ML estimates for possibly hypothetical materials (not calculations)

The (10-17) face of rhombohedral BaCuSb (R3m, No. 160) was studied in ML-r2SCAN+rVV10, where its surface energy equals 0.75 J m⁻². Migration of the In vacancy in tetragonal Ni3InAl2 (P4/mmm, No. 123) (path: the easiest) was studied in ML-r2SCAN on a learned potential's paths, where its activation barrier for hopping equals 0.46 eV. Migration of the Al vacancy in triclinic Mn4Al11 (path: the easiest) was studied in ML-r2SCAN on a learned potential's paths, where its activation barrier for hopping equals 0.57 eV. The (001) surface of SrCuGe2 (Cmcm) was studied in ML-DFT (r2SCAN), where its WF equals 3.60 eV. hexagonal ScB2 (10-11) covered by cubic ZnAl2O4 (110), lattice match 2 was studied in ML-r2SCAN+rVV10 (remark: this method failed a lab check), where its work per unit area to separate the interface into two free surfaces equals 2.43 J m⁻². Within ML-HSE06 on a learned potential's paths, Pb_{i} diffusion in tetragonal Pb2GeTiO6 (I4mm, No. 107) (ion charge: 2, path: the easiest) is found to have an activation barrier for hopping of 0.01 eV. monoclinic Rb2LaCd2Br6Cl3 (P21/m, No. 11) was studied in ML-DFT (r2SCAN), where its estimated band-gap energy equals 3.88 eV. CdTe (110) covered by ErZn12 was studied in ML-r2SCAN with HSE06 band edges (remark: this method failed a lab check; 4f levels left out), where its Φ_Bn equals 0.16 eV. Within ML-r2SCAN+U, Co2LaSnO6 (R3) (at 300 K) is found to have a monoisotopic lattice thermal conductivity of 5.6 W/(m·K). a-SiO2/a-HfO2 (oxide layer: 50% Ge + 50% Y) was studied in ML-DFT (r2SCAN) (remark: a learned potential made the glass; this method failed a lab check; the HfO2 is largely crystalline), where its Vth change equals -0.190 V. a-Ge0.56S0.44 was studied in ML-r2SCAN with HSE06's shift (remark: a learned potential made the glass; this method failed a lab check), where its estimated Tauc optical gap equals 0.68 eV. Within ML-DFT (r2SCAN), triclinic C15H17N3O (P-1, No. 2) (remark: without LO-TO splitting) is found to have a highest phonon wavenumber at q = 0 (without LO–TO splitting) of 3213 cm^-1. Within ML-r2SCAN+rVV10 with HSE06 band edges, rhombohedral MgTiO3 (01-12)/tetragonal CuAlS2 (110) is found to have a valence band offset E_v(film) − E_v(substrate) of -2.88 eV. Mg2InTl (P4/mmm) was studied in ML-DFT (r2SCAN), where its formation energy equals -0.09 eV/atom. Within ML-DFT (r2SCAN), Th3Ga3Co2Ni6 (P3m1) is found to have a compression modulus of 129 GPa. trigonal Sc3FeCo10Ru3 (P3m1, No. 156) was studied in ML-DFT (r2SCAN), where its formation energy equals -0.13 eV/atom.